Machine-learning estimates, not calculations

diamond cubic Si (Fd-3m), Mg on Si's site next to interstitial vanadium (V, which isn't a vacancy) / ML-predicted HSE06 / binding energy (positive if they attract) (between neutral defects): 2.58 eV
alpha-quartz SiO2 (P3221), nearest-neighbor pair of an O vacancy and substitutional Sc on the Si sublattice / estimated HSE06 / binding energy when E_F lies at the conduction band's bottom: 0.36 eV
rock-salt MgO, Ga occupying one Mg site and Sr on the Mg sublattice on neighbouring sites / ML-predicted HSE06 / defect-pair binding energy for Ga_Mg(-1) + Sr_Mg(0) → Ga_Mg–Sr_Mg(-1): 0.21 eV
zinc-blende ZnS, Mg substituting for Zn adjacent to substitutional C on the S site / ML-predicted HSE06 / binding energy (positive if they attract) (C_S(-2) + Mg_Zn(0) → C_S–Mg_Zn(-2)): 0.14 eV
monoclinic HfO2 (P21/c), B_Hf substitution next to a F atom at an interstitial site / surrogate HSE06 / complex binding energy with E_F at the conduction band's bottom: 0.03 eV
orthorhombic YF3, W interstitial carrying total charge +3 / ML-estimated HSE06 / energy barrier for diffusion (excluding formation): 2.08 eV
HfZrO4 (Pc), Sr replacing a Zr atom beside La on the Zr site, an ordered alloy / ML-HSE06 / binding energy (positive if they attract) (Fermi level at the host's own trapped hole's level): -0.16 eV
Cu2O (Pn-3m), substitutional Ti on the Cu sublattice beside a Ba_Cu substitution / ML-estimated HSE06 (remark: shallow levels aren't counted) / +2/+1 ionization level above the VBM: 1.32 eV
θ-Al2O3, interstitial Mn beside an Ag atom occupying an Al site / ML-HSE06 (remark: shallow levels aren't counted) / energy of the +2/+1 transition above the valence band top: 1.05 eV
germanium, nearest-neighbor pair of substitutional platinum on the germanium sublattice and indium in place of one germanium atom / ML-estimated HSE06 (remark: shallow levels aren't counted) / transition level below conduction band (0/-1): 0.43 eV
wurtzite AlN, Sn_Al substitution beside Hf in place of one Al atom / ML-estimated HSE06 / association energy for Hf_Al(+1) + Sn_Al(+1) → Hf_Al–Sn_Al(+2): -0.56 eV
Si3N4 (P63/m), Hf migration by the interstitial mechanism, β-phase, charge +1 / surrogate r2SCAN / migration barrier: 0.64 eV